# Approximate values from a learned model for materials that may not exist

ML-r²SCAN+rVV10 run on IrO2 (110)/ML WSe2 finished: unrelaxed work of separation W_sep = 0.52 J/m^2
ML-r²SCAN+rVV10 with HSE06 band edges run on W (110)/zircon-type YVO4 (100) interface finished: Ec − EF at the interface = 0.39 eV
ML-r2SCAN run on Al (P63/mmc), dilute Cr solute finished: dissolution energy from the elemental solute = -0.23 eV
ML-r²SCAN with HSE06 band edges run on ScPd2Ga on ZnS(001) (remark: this method failed a lab check) finished: Ec − EF at the interface = 0.93 eV
ML-r2SCAN run on Zr6C2O3Ru (C2/m) finished: estimated Eg = 0.00 eV
ML-HSE06 run on Na2Ca3Cl8 (R-3m) finished: estimated Eg = 6.79 eV
ML-r2SCAN run on orthorhombic Na6Lu8Be9O24 (Fmmm), at 300 K finished: isotopically pure lattice thermal conductivity = 2.81 W/m·K
ML-r²SCAN+rVV10 run on tetragonal ZnHg2CdTe4 (I-42m), (110) surface plane finished: surface energy per unit area = 0.32 J/m^2
ML-r2SCAN run on a-HfSiO4/SbSr interface (remark: a learned potential made the glass; this method failed a lab check) finished: effective work function (EWF) = 3.74 eV
ML-r2SCAN run on palladium containing dissolved germanium at 550 kelvin finished: Gibbs energy of GB segregation = -0.61 eV
ML-r²SCAN+U run on monoclinic BaHfVO5 (C2/c) (remark: without LO-TO splitting) finished: highest phonon wavenumber at q = 0 (without LO–TO splitting) = 844 cm⁻¹
ML-r2SCAN run on rhombohedral Fr3V12O8N8 (R-3m) finished: compression modulus = 111 GPa
ML-r2SCAN run on trigonal YW2Re2C4 (P-3m1), (01-12) surface plane finished: surface energy per unit area = 2.50 J/m^2
ML-r2SCAN run on tetragonal Sc6Sn2CN (P4/mmm), (110) surface plane finished: electron work function = 2.73 eV
ML-HSE06 run on triclinic Cs2Sr2Dy6Be8Pt3O26 (P-1) (remark: 4f levels left out) finished: estimated Eg = 3.91 eV
ML-HSEsol run on monoclinic BAlN2 (P21/c) finished: total (electronic + ionic) dielectric constant = 6.9